Estimated by a model fitted to DFT

At the ML-estimated r2SCAN+rVV10 level, tetragonal MoO2(100)/cubic TmMg(100) shows a work of separation of 3.7 J/m².

At the ML-estimated r2SCAN+rVV10 level, Ir(111) on Ti-ended Ti2SC(0001) (remark: this method has passed no lab check, and failed one on pairs that react) shows a work of separation of 5.9 J/m².

At the ML-estimated r2SCAN+rVV10 level, I4/mcm W2B(001) on Fm-3m Au(110) shows a work of separation of 3.7 J/m².

According to ML-estimated r2SCAN+rVV10, orthorhombic Sr2SnS4(010)/orthorhombic BaMgF4(010) has a work of separation of 0.6 J/m².